Estimates from a network trained on simulations for possibly hypothetical materials (not calculations):

When Ni2B/H-terminated diamond(111) is calculated with ML-DFT (r2SCAN), the interfacial energy is 1.36 J m-2. When the PdHfIn6 (114) surface (P4/mmm) is calculated with ML-DFT (r2SCAN), the E_surf is 0.63 J m-2. We ran ML-r²SCAN+rVV10 on bilayer ScOBr (remark: this method failed a lab check) and found that its ideal work of separation is 0.213 J m-2. We ran ML-r²SCAN+D3 on melt-quenched amorphous gallium-germanium-silicon-selenium-sulfur (5 at.% Ga, 23 at.% Ge, 22 at.% Si, 7 at.% Se and 43 at.% S) (remark: a learned potential made the glass) and found that its predicted gap without tail states is 1.82 eV. We ran ML-r²SCAN on a learned potential's paths on Va_Ba migration in BaAs2 (C2/c) (path: the easiest) and found that its E_mig is 0.93 eV. When Mg2S2ClF (Immm) is calculated with ML-r²SCAN+rVV10, the bulk modulus B0 is 53 GPa. We ran ML-HSE06 with spin–orbit coupling on In0.6875Al0.3125As0.5P0.5/In0.8125Al0.1875P on In0.25Al0.75As(001) (remark: this method failed a lab check) and found that its VBO (In0.6875Al0.3125As0.5P0.5 − In0.8125Al0.1875P) is 0.24 eV. We ran ML-r²SCAN+rVV10 on Cs2K2Na2AsP (P21/m) and found that its bulk modulus B0 is 15.9 GPa. We ran ML-DFT (r2SCAN) on the (102) surface of MgAlGaSiAs4 (I-42m) and found that its ionization potential (IP) is 5.36 eV. When KAgCu2Br4 (P3m1) is calculated with ML-hybrid DFT (HSE06), the predicted VBM–CBM gap is 2.50 eV. When melt-quenched amorphous tungsten-germanium-nitrogen (47 at.% W, 22 at.% Ge and 31 at.% N) is calculated with ML-DFT (r2SCAN) (remark: a learned potential made the glass), the mass density (ρ) is 12.55 g/cm³. We ran ML-DFT (r2SCAN) on melt-quenched amorphous La-Hf-Al-O (cation ratio La:Hf:Al = 37:32:31) (remark: a learned potential made the glass) and found that its static dielectric constant ε0 is 18.3.